However they are worded, all statements below give machine-learned estimates of the named method's results, not calculations or measurements. Some random noise has been added.

We report the ML-estimated r2SCAN work of separation after relaxation for rutile-type SnO2(100) coated with Au(001), with 2.2 Zr atoms per square nanometre at the boundary (remark: not checked against measurements) as 0.1 J/m².
Density functional theory with ML-estimated r2SCAN puts the best-site segregation energy (interface minus semiconductor interior) for an extra H atom between lattice sites at an interface site in the amorphous Ga0.7La0.3O1.5/Si(001) stack (remark: an idealized interface; a learned potential made the glass) at about -0.89 eV.
Entry for Ag on the Ge sublattice and one W atom in an interstitial position side by side in germanium: ML-estimated HSE06 neutral complex binding energy = about 1.9 eV.
Question: For Ru(0001) bonded to rock salt-type SrO(001) with C impurities at 6.5e14 cm⁻² in between (remark: not checked against measurements), what is the relaxed separation work in ML-estimated r2SCAN? Answer: 1.06 J/m².
We report the ML-estimated HSE06 defect-pair binding energy (all species neutral, positive for attraction) for a pair of adjacent defects in zinc-blende ZnSe comprising the Ni_i defect and the O_i defect as about 1.7 eV.
The ML-estimated r2SCAN minimum segregation energy (interface minus semiconductor interior, at the most favourable site) for one Pd atom in an interstitial position at an interface site in the amorphous Zr0.7La0.3O1.85/Si(001) stack (remark: an idealized interface; a learned potential made the glass) is -0.53 eV.
Method: ML-estimated HSE06; property: capture energy (drop in energy on adding one neutral interstitial to the neutral cluster); structure: interstitial Al trapped by a dopant-vacancy complex of composition Zn3V in Ge (Fd-3m); value: about 3.28 eV.
For the relaxed work of separation (cost per unit area of detaching the film, with the impurity on the more favourable face) for the Bi(0001)/MgB-ended MgB2(10-14) (aluminium diboride structure) boundary decorated with F at 11.7 atoms per nm² (remark: this method has passed no lab check, and failed one on pairs that react), the ML-estimated r2SCAN+rVV10 value is about 0.4 J/m².
For the film-substrate work of separation (including relaxation, with the impurity remaining on the surface where it is more stable) of the Mo(110)-on-ZrO2(001) (tetragonal zirconia structure) interface carrying 0.38 ML of B (remark: this method failed a lab check: a work of adhesion's change between two substrates), ML-estimated r2SCAN+rVV10 yields 2.05 J/m².
For the attachment energy (one extra neutral interstitial joining a neutral cluster, positive if bound) for a cluster of four S substituted next to a vacancy in silicon with an interstitial vanadium atom attached, the ML-estimated HSE06 value is about 0.4 eV.
If ML-estimated HSE06 is used for N at a site normally held by Ge next to an extra Al atom between lattice sites in SiGe, ordered as zinc blende (the real alloy is random), the resulting neutral complex binding energy is 3.1 eV.
For germanium containing substitutional Ca and H substituting for Ge as nearest neighbours, we find the ML-estimated HSE06 neutral-pair binding energy to be 2.5 eV.
For the binding energy for the Br_Si substitutional defect in the first coordination shell of Ti substituting for Si in silicon (remark: all defects neutral), the ML-estimated HSE06 value is 1.7 eV.
This section concerns interstitial Zn as a nearest neighbour of H at an interstitial site in bulk 2H-WSe2 (remark: all defects neutral), whose binding energy in ML-estimated HSE06 is 1.2 eV.
Using ML-estimated HSE06, we find that the association energy (energy released on pairing, with all species neutral) for the nearest-neighbour pair of the N-on-Ge substitution and an extra N atom between lattice sites in SiGe is 2.36 eV.
